# ML estimates for possibly hypothetical materials

crystal; symmetry; functional; ρ × λ (best axis) [×10⁻¹⁶ Ω m²]
Ba2Al2In3; C2/m; ML-r2SCAN meta-GGA; 18.6
Ti2Ni3Ge4Pt16Au; P-4m2, No. 115; ML-r2SCAN meta-GGA; 17.2
Sr8BiGa2 intermetallic; C2/m, No. 12; ML-r2SCAN meta-GGA; 51.2
Ti3VMo intermetallic; C2/m, No. 12; ML-r2SCAN meta-GGA; 13.2
HfTiRh4Zn2; P4/mmm; ML-r2SCAN meta-GGA; 39.7
Y3Pt3Ga intermetallic; Cmcm, No. 63; ML-r2SCAN meta-GGA; 11.8
La4Ga; Pm; ML-r2SCAN meta-GGA; 29.6
Nb5Co9Sn3Mo2 intermetallic; P21/c, No. 14; ML-r2SCAN meta-GGA; 26.3
Ca3PdAl3 intermetallic; Cmcm, No. 63; ML-r2SCAN meta-GGA; 13.4
Sc3MgIn intermetallic; Cmcm, No. 63; ML-r2SCAN meta-GGA; 22.7
Ta4Cu2Pd3 intermetallic; C2/m, No. 12; ML-r2SCAN meta-GGA; 9.8
yttrium chromium iron phosphide (YCrFeP2); I-4m2, No. 119; ML-r2SCAN meta-GGA; 20.4
Co8NiSi4B2; I-42m; ML-r2SCAN meta-GGA; 13.1
Np5V2; C2/c; ML-r2SCAN meta-GGA; 17.9
cerium copper antimonide (CeCuSb); P63/mmc, No. 194; ML-r2SCAN meta-GGA; 251
Sr4LiLaAl8Ge2; P3m1; ML-r2SCAN meta-GGA; 30.1
W2Au3Al2 intermetallic; C2/m, No. 12; ML-r2SCAN meta-GGA; 12.9
Sc3NS2; C2/m, No. 12; ML-r2SCAN meta-GGA; 14.1
Mn6SiAs2Se3; C2/m, No. 12; ML-r2SCAN meta-GGA; 27.7
BaAlSn2 intermetallic; Cmcm, No. 63; ML-r2SCAN meta-GGA; 14.3
Pt8Ag intermetallic; Immm, No. 71; ML-r2SCAN meta-GGA; 5.70
CaLaZn2Ga intermetallic; Pnnm, No. 58; ML-r2SCAN meta-GGA; 16.8
Mg3Ag5In intermetallic; P63/mcm, No. 193; ML-r2SCAN meta-GGA; 13.7
nickel gold germanide (NiAu5Ge3); P63/mcm, No. 193; ML-r2SCAN meta-GGA; 13.1
TaNb2Ru; I4/mmm; ML-r2SCAN meta-GGA; 10.0
Ca2Zn2CoGeI2; P-3m1, No. 164; ML-r²SCAN+rVV10; 52.9
Sc7In3; P21/m; ML-r2SCAN meta-GGA; 37.3
NbPd2Pt3; Cmmm; ML-r2SCAN meta-GGA; 11.4
lanthanum copper antimonide (La4Cu3Sb8); I-42m, No. 121; ML-r²SCAN+rVV10; 15.9
Ba3Ge2N4; Imma; ML-r2SCAN meta-GGA; 34.0
Hf3Fe2Zn intermetallic; P4/mmm, No. 123; ML-r2SCAN meta-GGA; 15.5
Ca4Ni3Ru intermetallic; P3, No. 143; ML-r2SCAN meta-GGA; 21.4